According to ML-r²SCAN, quasi-harmonic to first order, MgCdP (P4/mmm) has a r²SCAN orientation-averaged coefficient of linear thermal expansion at 300 K of 19.4 ×10⁻⁶ K⁻¹.